Crystal	Symmetry	System	Method	Remark	Result
In0.125Ga0.875Sb/In0.625Al0.375As on GaAs(001)	-	-	ML-HSE06 with spin–orbit coupling	this method failed a lab check	ΔEc (In0.625Al0.375As relative to In0.125Ga0.875Sb) -0.13 eV
Ta3B4/Si(100), with segregated P	-	-	ML-r²SCAN	-	interface energy per unit area 1.58 J/m²
orthorhombic KV3O7	Pmmn, orthorhombic	-	ML-r²SCAN	-	compression modulus 43.6 GPa
crystalline Sc3Zr–amorphous HfO2 interface, with 7 O/nm² at the interface	-	-	ML-r²SCAN	a learned potential made the glass; this method failed a lab check	effective work function 3.38 eV
ZnPd	R-3m	-	ML-r²SCAN	-	estimated bandgap 0.00 eV
Zr29B17Ta38Cr16 amorphous alloy	-	-	ML-r²SCAN	a learned potential made the glass	formation energy relative to the pure elements 0.04 eV per atom
monoclinic Co2Ni2Mo2Se13	P21/c, monoclinic	-	ML-r2SCAN+U	-	G 26.9 GPa
amorphous 71.7HfO2–7La2O3–12.8BaO–8.6SiO2 (mol%)	-	-	ML-r2SCAN with HSE06's shift	a learned potential made the glass; this method failed a lab check	estimated Tauc optical gap 5.59 eV
orthorhombic Li8LaY7V8O32	Pnma, orthorhombic	-	ML-r2SCAN+U and HSE06	-	optical dielectric constant 4.54
amorphous Be0.6La0.4O1.03N0.11 on monolayer MoTe2	-	-	ML-r2SCAN with hybrid band edges	a learned potential made the glass; this method failed a lab check	ΔEc (Be0.6La0.4O1.03N0.11 relative to MoTe2) 2.94 eV
rhombohedral Y8TiN6	R-3, rhombohedral	(2-1-16) surface	ML-GGA-PBEsol	-	workfunction 2.66 eV
monoclinic La2RhGa2	C2/m, monoclinic	-	ML-r²SCAN	-	free-carrier plasma frequency 2.56 eV